Sr2LaMn3Cl8F6 (P2_1/c, No. 14) | ML-r2SCAN+U | phonon contribution to the Helmholtz free energy (T = 50 K) 33.9 meV/atom
MgNbSe5 (P2_1/m, No. 11) | ML-r2SCAN+rVV10 | phonon contribution to the Helmholtz free energy (T = 50 K) 29.5 meV/atom
In2GeS3 (P-1, No. 2) | ML-r2SCAN+rVV10 | phonon contribution to the Helmholtz free energy (T = 50 K) 27.2 meV/atom
Cr2SnSeO8 (Cmmm, No. 65) | ML-r2SCAN+U | phonon contribution to the Helmholtz free energy (T = 50 K) 78.8 meV/atom
RbBa10Fe8O20F6 (P2_1/c, No. 14) | ML-DFT-r2SCAN | phonon contribution to the Helmholtz free energy (T = 50 K) 47.9 meV/atom
LaNiBa (F-43m, No. 216) | ML-DFT-r2SCAN | phonon contribution to the Helmholtz free energy (T = 50 K) 11.4 meV/atom
LaCu2Ni (Cmcm) | ML-DFT-r2SCAN | phonon contribution to the Helmholtz free energy (T = 50 K) 22.8 meV/atom
Ag2S (Pnma) | ML-DFT-r2SCAN | phonon contribution to the Helmholtz free energy (T = 50 K) 20.2 meV/atom
RaThBr6 (Pmma, No. 51) | ML-r2SCAN+rVV10 | phonon contribution to the Helmholtz free energy (T = 50 K) 16.4 meV/atom
P15S2 (Pc, No. 7) | ML-r2SCAN+rVV10 | phonon contribution to the Helmholtz free energy (T = 50 K) 52.8 meV/atom
Ag2SnSe2Te (Cmc2_1, No. 36) | ML-DFT-r2SCAN | phonon contribution to the Helmholtz free energy (T = 50 K) 17.2 meV/atom
BaSrNb2F14 (R-3m, No. 166) | ML-DFT-r2SCAN | phonon contribution to the Helmholtz free energy (T = 50 K) 51.0 meV/atom